{"formula": "Sr3MgGe5O14", "sg": "P321", "xc": "ML-r2SCAN", "electronic permittivity": 3.17}
{"formula": "Mg2HgO3", "sg": "P-1", "xc": "ML-HSE06", "electronic permittivity": 3.99}
{"formula": "Mn2SiO5", "sg": "I4_1/a", "xc": "ML-HSE06", "electronic permittivity": 4.31}
{"formula": "RaAl2O6", "sg": "P-31m", "xc": "ML-PBEsol+U", "electronic permittivity": 3.53}
{"formula": "SrGa2O4", "sg": "R3m", "xc": "ML-r2SCANh", "electronic permittivity": 3.01}
{"formula": "HfAl2Bi2O8", "sg": "P-1", "xc": "ML-HSE06, on the structure from r2SCANh", "electronic permittivity in HSE06": 4.23}
{"formula": "CsBr2", "sg": "P2_1/c", "xc": "ML-HSE06, on the structure from r2SCAN+rVV10", "electronic permittivity in HSE06": 3.24}
{"formula": "HfCu2BiO7", "sg": "Pm", "xc": "ML-r2SCAN", "electronic permittivity by r2SCAN": 9.4}
{"formula": "GaVO4", "sg": "I4_1/amd", "xc": "ML-HSE06", "electronic permittivity": 4.32}
{"formula": "ThHf7O16", "sg": "Fm-3m", "xc": "ML-r2SCAN", "electronic permittivity by r2SCAN": 4.79}
{"formula": "Rb2K3PuO6", "sg": "C2/m", "xc": "ML-HSE06, on the structure from r2SCAN+U", "electronic permittivity": 3.12}
{"formula": "Sb2B4O5F8", "sg": "P1", "xc": "ML-r2SCAN and r2SCAN+rVV10", "electronic permittivity": 2.55}
{"formula": "ScNbNi2Sn2", "sg": "I-42d", "xc": "ML-r2SCAN", "electronic permittivity by r2SCAN": 21.9}
{"formula": "NiPo2O5", "sg": "P2_1/c", "xc": "ML-HSE06", "electronic permittivity": 5.04}
{"formula": "AgHg2BO4", "sg": "C222_1", "xc": "ML-r2SCAN", "electronic permittivity by r2SCAN": 5.11}
{"formula": "S2Np2O7", "sg": "Imma", "xc": "ML-HSE06", "electronic permittivity": 3.96}
{"formula": "BiAlSe3", "sg": "Cmc2_1", "xc": "ML-HSE06", "electronic permittivity": 7.87}
{"formula": "Ba3AsN", "sg": "P-42_1c", "xc": "ML-r2SCAN and r2SCAN+rVV10", "electronic permittivity": 8.6}
{"formula": "TaS(AsS4)", "sg": "Pnma", "xc": "ML-HSE06", "electronic permittivity": 6.10}
{"formula": "GdNb2Se2O11", "sg": "R3", "xc": "ML-r2SCAN", "electronic permittivity": 4.01}
{"formula": "La3V16As2ClO21", "sg": "Pmc21", "xc": "ML-HSE06", "electronic permittivity": 8.5}
{"formula": "Ti8MoPb8Au2O27", "sg": "P4/mmm", "xc": "ML-HSE06", "electronic permittivity": 6.54}
{"formula": "BeGa2Si2O8", "sg": "I4_1/acd", "xc": "ML-r2SCAN", "electronic permittivity by r2SCAN": 3.23}
{"formula": "TlRuO2", "sg": "R32", "xc": "ML-r2SCAN", "electronic permittivity by r2SCAN": 13.9}
{"formula": "SrZr2O5", "sg": "P-3", "xc": "ML-HSE06", "electronic permittivity": 3.79}
{"formula": "CdMo3Se4", "sg": "P-1", "xc": "ML-r2SCAN", "electronic permittivity by r2SCAN": 14.9}
{"formula": "CaSiAsP", "sg": "I212121", "xc": "ML-HSEsol", "electronic permittivity": 8.6}
{"formula": "Ca2CoV2O8", "sg": "Cmce", "xc": "ML-HSE06, on the structure from r2SCAN+U", "electronic permittivity": 3.85}
{"formula": "Sc2As2O7", "sg": "Fd-3m", "xc": "ML-HSE06, on the structure from r2SCAN+U", "electronic permittivity": 4.94}
{"formula": "ScGaTe3", "sg": "P-31m", "xc": "ML-r2SCAN and r2SCAN+rVV10", "electronic permittivity": 9.8}
{"formula": "Ba3SrV8O24", "sg": "Pnma", "xc": "ML-HSE06", "electronic permittivity": 3.59}
{"formula": "Ag2SiO3", "sg": "C2/c", "xc": "ML-r2SCAN", "electronic permittivity by r2SCAN": 4.23}